Approximate values from a learned model for materials that may not exist (not first-principles results).

We ran ML-r2SCAN+SOC on Fr2LiGaP2 (space group Ibam, #72) and found that its spin-splitting coefficient α for conduction electrons is 0.0000 eV Å.

When Nb$_{2}$Si (space group P4/nmm, #129) is calculated with ML-r2SCAN meta-GGA, the lowest plasma frequency ω$_{p}$ is 3.06 eV.

When LiLaTe$_{2}$ (space group I$\bar{4}$2d, #122) is calculated with ML-r2SCAN+rVV10 and r2SCAN, the maximum longitudinal piezoelectric stress coefficient is 0.27 C/m2.

We ran ML-r2SCAN meta-GGA on Ca$_{3}$LaGe$_{2}$ (space group P4/mmm, #123) and found that its minimum unscreened ħω_p over polarizations is 1.34 eV.

When KLi$_{6}$BiO$_{6}$ (space group R$\bar{3}$m, #166) is calculated with ML-r2SCAN meta-GGA, the Debye characteristic temperature is 516 K.

We ran ML-r2SCAN meta-GGA on Sc3Ni2PdAl3 (space group P-62m) and found that its product of electrical resistivity ρ and carrier mean free path λ is 12.1 ×10⁻¹⁶ Ω m².

When AuSb$_{2}$ (space group P2$_{1}$/c, #14) is calculated with ML-optB86b-vdW, the density of states at the Fermi level is 0.334 per eV per atom.

We ran ML-r2SCAN meta-GGA on YPdCu (space group P$\bar{6}$m2, #187) and found that its light transmittance τ$_{v}$ of a 10 nm layer is 29.7 %.

We ran ML-r2SCAN+U and HSE06 on YZrO$_{3}$ (space group Pnma, #62) and found that its refractive index is 2.32.

We ran ML-r2SCAN meta-GGA on Mg$_{3}$RhIr$_{2}$In$_{3}$ (space group P$\bar{6}$2m, #189) and found that its 400–700 nm absorption cross section per volume of a sphere in water in the small-particle limit is 19.6 μm²/μm³.

When Cr$_{2}$Zr$_{2}$O$_{7}$ (space group Fd$\bar{3}$m, #227) is calculated with ML-r2SCAN meta-GGA, the SOC-corrected formation energy is -3.08 eV/atom.

When La$_{6}$Cu$_{12}$IrRh (space group P321, #150) is calculated with ML-r2SCAN meta-GGA, the density of states at the Fermi level is 0.507 per eV per atom.

When Cs$_{5}$P$_{5}$S$_{12}$ (space group P$\bar{4}$, #81) is calculated with ML-r2SCAN+rVV10, the predicted smallest direct band-gap energy E$_{g}$,dir is 2.66 eV.

When Ca$_{3}$U$_{2}$O$_{9}$ (space group R$\bar{3}$c, #167) is calculated with ML-HSE06 hybrid DFT, the theoretical density is 6.18 g cm⁻³.

We ran ML-r2SCAN meta-GGA on RhTi$_{4}$S$_{8}$ (space group R$\bar{3}$c, #167) and found that its solar absorptance at zero transmittance is 57.9 %.

We ran ML-r2SCAN meta-GGA on Ca$_{2}$GdTaB$_{6}$O$_{15}$ (space group Cm, #8) and found that its polaron binding energy E$_{pol}$ (electron) is 411 meV.